Machine-learning estimates, not calculations

P4/mmm MnIr(101) on P4/nmm SnO(001) / ML-r²SCAN+rVV10 (remark: this method failed a lab check: work of separation) / ideal work of separation (W_sep): 1.3 J/m^2
P42/mnm CoGa3(100) on Pm-3m NbIr3(100) / ML-r²SCAN+rVV10 / ideal work of separation (W_sep): 4.7 J/m^2
Ir(111) bonded to fluorite-structured CeO2(110) / ML-r²SCAN+rVV10 (remark: this method failed a lab check: a work of adhesion's change between two substrates) / separation work: 1.5 J/m^2
Fm-3m VN(100)/P-31c Ti6O(0001) / ML-r²SCAN+rVV10 / ideal work of separation (W_sep): 4.2 J/m^2
Ru(0001) bonded to M′-fergusonite-structured YTaO4(−111) / ML-r²SCAN+rVV10 (remark: this method failed a lab check: a work of adhesion's change between two substrates) / separation work: 1.2 J/m^2
P6/mmm YSi2(11-20)/P6/mmm MgB2(10-10) / ML-r²SCAN+rVV10 / ideal work of separation (W_sep): 2.7 J/m^2
Fd-3m PrPt2(110) on Im-3m Nb(100) / ML-r²SCAN+rVV10 / ideal work of separation (W_sep): 4 J/m^2
P63/mmc Ti(10-10)/I4/mmm Gd2BiO2(103) / ML-r²SCAN+rVV10 / ideal work of separation (W_sep): 3.1 J/m^2
F-43m NiMnSb(110)/Fm-3m Pd(110) / ML-r²SCAN+rVV10 / ideal work of separation (W_sep): 3.6 J/m^2
Im-3m Fe(110)/P63/m Nb3Se4(10-10) / ML-r²SCAN+rVV10 / ideal work of separation (W_sep): 2 J/m^2
R-3m PtCoO2(01-12) on P-6m2 TaN(10-10) / ML-r²SCAN+rVV10 / ideal work of separation (W_sep): 2.4 J/m^2
R-3 YI3(0001)/Pmn21 Cu2HgSiS4(010) / ML-r²SCAN+rVV10 / ideal work of separation (W_sep): 0.2 J/m^2
P4/mmm TiAl(110)/P63mc KSnAs(10-10) / ML-r²SCAN+rVV10 (remark: this method failed a lab check: work of separation) / ideal work of separation (W_sep): 1.5 J/m^2
P-3m1 MgO2H2(0001)/P4/nmm SnO(001) / ML-r²SCAN+rVV10 / ideal work of separation (W_sep): 0.2 J/m^2
Fm-3m InTe(110)/Pm-3m SrTiO3(110) / ML-r²SCAN+rVV10 (remark: this method failed a lab check: work of separation) / ideal work of separation (W_sep): 0.5 J/m^2
P-3m1 Ni2In3(01-11)/Fd-3m C(111) / ML-r²SCAN+rVV10 (remark: this method failed a lab check: work of separation) / ideal work of separation (W_sep): 2.8 J/m^2